Surrogate-model predictions

Q: What does surrogate r2SCAN+rVV10 give for I4/mmm MoSi2(001) on P63/m PrBr3(11-20) (remark: this method failed a lab check: work of separation)?
A: The work of separation is 0.39 J m-2.

Task: estimate the surrogate r2SCAN+rVV10 result for Pbcn W2C(010) on Pn-3m Ag2O(110) (remark: this method failed a lab check: work of separation).
Answer: work of separation 3.83 J m-2

Q: What does surrogate r2SCAN+rVV10 give for rhombohedral Sb(0001) grown on α-Ga(100)?
A: The work of separation is 0.66 J m-2.

Q: What does surrogate r2SCAN+rVV10 give for orthorhombic Ru2Si(100) grown on cubic FeCo(110)?
A: The work of separation is 4.32 J m-2.